Machine-learning estimates, not calculations

hexagonal Zr(0001) deposited on α-BiTaO4(010); ML-estimated r2SCAN+rVV10 (remark: this method failed a lab check: work of separation); work of separation per unit area: 2.18 J m-2